These calculated values have been blurred a little, so none is exact

{"compound": "4H-silicon carbide", "system": "Sc at the Si position neighboring vanadium at the Si position", "method": "approximate HSE06", "transition level above valence band (-1/-2) [eV]": 2.97}
{"compound": "polar orthorhombic HfO2", "system": "N_O-Ta_Hf pair", "method": "approximate HSE06", "remark": "the host may rearrange around N_O–Ta_Hf(+6); N_O–Ta_Hf(+6) may not be converged; the host may rearrange around N_O(+7); N_O(+7) may not be converged", "pair binding energy for a Fermi level at the host's own trapped hole's level [eV]": -0.65}
{"compound": "alpha-Al2O3", "space_group": "R-3c", "system": "C_Al-V_Al pair", "method": "approximate HSE06", "remark": "C_Al–v_Al(-3) may not be converged", "transition level for -2/-3 relative to the VBM [eV]": 5.99}
{"compound": "α-quartz SiO2", "system": "substitutional Al on the Si site adjacent to Sn at a site normally held by Si", "method": "approximate HSE06", "0/-1 level, VBM-referenced [eV]": 1.15}